At the ML-r²SCAN level, PtGe2 in contact with InP (110) shows an interfacial energy σ of 0.7 J m⁻².

According to ML-r²SCAN, Co and Fe on each other's sites in U2Fe3Co (R-3m) (charge: 0) has an E_f (close antisite pair) of 0.0 eV.

According to ML-r2SCAN+rVV10, CaInTlI6 (P312, no. 149) has an E_form of -1.0 eV per atom.

According to ML-r2SCAN+rVV10, the interface between Hf (0001) and W2C (101) (remark: this method failed a lab check) has a work of interfacial separation per unit area of 5.0 J m⁻².

According to ML-r²SCAN, Zn3Cd4SnTe8 (P1) has an electronic dielectric constant of 9.

According to ML-r²SCAN, La2PdSb (P21/m) has an E_form of -1.1 eV per atom.

At the ML-r²SCAN level, Ni3MnSc2 (P6_3/mmc, no. 194) shows a ħω_p of 2.7 eV.

At the ML-r2SCAN+rVV10 level, the (001) surface of Sn7As8 (P4/mmm) shows a vacuum work function of 4.7 eV.